{"compound": "HfS2 monolayer contacted by Re(0001)", "method": "ML-r²SCAN+rVV10", "unrelaxed interfacial cleavage energy [J m⁻²]": 1.43}
{"compound": "monolayer MoSSe (Se side down) on Ru(10-11)", "method": "ML-r²SCAN+rVV10", "unrelaxed interfacial cleavage energy [J m⁻²]": 1.54}
{"compound": "monolayer BiOBr on NbSe2", "method": "ML-r²SCAN+rVV10", "unrelaxed interfacial cleavage energy [J m⁻²]": 0.23}
{"compound": "MoSSe monolayer (Se side down) contacted by MoSi2(110)", "method": "ML-r²SCAN+rVV10", "unrelaxed interfacial cleavage energy [J m⁻²]": 0.77}
{"compound": "monolayer MoSe2 on PdBi2", "method": "ML-r²SCAN+rVV10", "unrelaxed interfacial cleavage energy [J m⁻²]": 0.36}
{"compound": "GaS monolayer contacted by Al(100)", "method": "ML-r²SCAN+rVV10", "unrelaxed interfacial cleavage energy [J m⁻²]": 0.27}
{"compound": "GaSe monolayer contacted by Os(0001)", "method": "ML-r²SCAN+rVV10", "unrelaxed interfacial cleavage energy [J m⁻²]": 0.98}
{"compound": "GaSe monolayer contacted by ZrSiSe", "method": "ML-r²SCAN+rVV10", "unrelaxed interfacial cleavage energy [J m⁻²]": 0.26}
{"compound": "monolayer PbI2 on PdTe2", "method": "ML-r²SCAN+rVV10", "unrelaxed interfacial cleavage energy [J m⁻²]": 0.20}
{"compound": "α-In2Se3 monolayer (tetrahedral In down) contacted by Ru(10-10)", "method": "ML-r²SCAN+rVV10", "unrelaxed interfacial cleavage energy [J m⁻²]": 4.29}
{"compound": "monolayer GaSe on RuO2(110)", "method": "ML-r²SCAN+rVV10", "unrelaxed interfacial cleavage energy [J m⁻²]": 0.35}
{"compound": "Bi2Se3 monolayer contacted by IrTe2", "method": "ML-r²SCAN+rVV10", "unrelaxed interfacial cleavage energy [J m⁻²]": 0.29}
{"compound": "SnO monolayer contacted by Td-WTe2", "method": "ML-r²SCAN+rVV10", "unrelaxed interfacial cleavage energy [J m⁻²]": 0.20}
{"compound": "SnO monolayer contacted by Ti2CCl2", "method": "ML-r²SCAN+rVV10", "unrelaxed interfacial cleavage energy [J m⁻²]": 0.19}
{"compound": "GaTe monolayer contacted by Ti3C2Cl2", "method": "ML-r²SCAN+rVV10", "unrelaxed interfacial cleavage energy [J m⁻²]": 0.21}
{"compound": "GaTe monolayer contacted by VTe2", "method": "ML-r²SCAN+rVV10", "unrelaxed interfacial cleavage energy [J m⁻²]": 0.24}
{"compound": "TiS3 monolayer contacted by Sn(100)", "method": "ML-r²SCAN+rVV10", "unrelaxed interfacial cleavage energy [J m⁻²]": 0.43}
{"compound": "PtTe2 monolayer contacted by ZrSiSe", "method": "ML-r²SCAN+rVV10", "unrelaxed interfacial cleavage energy [J m⁻²]": 0.32}
{"compound": "monolayer h-BN on Sn(100)", "method": "ML-r²SCAN+rVV10", "unrelaxed interfacial cleavage energy [J m⁻²]": 0.30}
{"compound": "WSSe monolayer (Se side down) contacted by RuAl(110)", "method": "ML-r²SCAN+rVV10", "unrelaxed interfacial cleavage energy [J m⁻²]": 1.12}
{"compound": "SnSe monolayer contacted by Ta2Se", "method": "ML-r²SCAN+rVV10", "unrelaxed interfacial cleavage energy [J m⁻²]": 0.38}
{"compound": "GeS monolayer contacted by Sb(01-12)", "method": "ML-r²SCAN+rVV10", "unrelaxed interfacial cleavage energy [J m⁻²]": 0.40}
{"compound": "monolayer GeS on Mo(111)", "method": "ML-r²SCAN+rVV10", "unrelaxed interfacial cleavage energy [J m⁻²]": 4.55}
{"compound": "SnS monolayer contacted by Pd(110)", "method": "ML-r²SCAN+rVV10", "unrelaxed interfacial cleavage energy [J m⁻²]": 3.01}